Estimated by a model fitted to DFT

When diffusion of the Be_Zr-V_Zr complex in monoclinic zirconia (charge state -6) is calculated with ML-predicted DFT-r2SCAN, the migration barrier is 1.92 eV. When As substituting for O complexed with Mo substituting for Ga (As_O–Mo_Ga) in beta-gallium oxide is calculated with ML-predicted DFT-HSE06, the binding energy Eb (energy cost of separating the pair) for As_O′ + Mo_Ga^• -> (As_O–Mo_Ga)^× is 1.03 eV.